# Output of a DFT surrogate (not simulated directly)

Compound; Theory; Mass density (ρ) [g/cc]
amorphous Si46Ta36Mg18 oxide; an ML model of a learned potential; 4.4
a-SiO2–TiO2–SrO (82 mol% SiO2, 16 mol% TiO2, 2 mol% SrO); an ML model of a learned potential; 2.3
a-Ga16Ge19Si3As18Te44 (at.%); an ML model of a learned potential; 5.1
a-Ta0.67Si0.33O1.32N0.68; an ML model of a learned potential; 6.0
a-Ge11As41Te8Se40 (at.%); an ML model of a learned potential; 4.4
a-Si26As46Se28 (at.%); an ML model of a learned potential; 3.7
a-Si0.5Al0.32Ta0.18O1.33N0.4; an ML model of a learned potential; 3.7
a-Ga8Si42Te50 (at.%); an ML model of a learned potential; 4.2
a-Ge36As24Se8S32 (at.%); an ML model of a learned potential; 3.9
amorphous Si58Mg22Y20 oxide; an ML model of a learned potential; 3.1
amorphous Sb11Se89; an ML model of a learned potential; 4.4
a-Si0.68Al0.32O1.14N0.47; an ML model of a learned potential; 2.7
amorphous As71Al29 oxide; an ML model of a learned potential; 3.3
a-Si0.81Mg0.19O1.27N0.36; an ML model of a learned potential; 2.5
a-Ge32Si14Te15Se39 (at.%); an ML model of a learned potential; 4.3
amorphous Te30Se47Sb23; an ML model of a learned potential; 5.4
a-SiO2–SrO–MgO (55 mol% SiO2, 33 mol% SrO, 12 mol% MgO); an ML model of a learned potential; 3.2
a-SiO2–Sc2O3–TiO2 (69.8 mol% SiO2, 18.3 mol% Sc2O3, 11.8 mol% TiO2); an ML model of a learned potential; 2.7
amorphous Si77Ti23 oxide; an ML model of a learned potential; 2.4
a-Ga10Ge8Se82 (at.%); an ML model of a learned potential; 4.2
a-Ge13Si7Te80 (at.%); an ML model of a learned potential; 5.2
a-SiO2–Sc2O3–Al2O3–SrO (79.1 mol% SiO2, 9.9 mol% Sc2O3, 6.4 mol% Al2O3, 4.7 mol% SrO); an ML model of a learned potential; 2.5
a-TiO2–SiO2–Sc2O3 (75.3 mol% TiO2, 21.6 mol% SiO2, 3.1 mol% Sc2O3); an ML model of a learned potential; 3.8
amorphous Si64Sc22La14 oxynitride with 32% N; an ML model of a learned potential; 3.5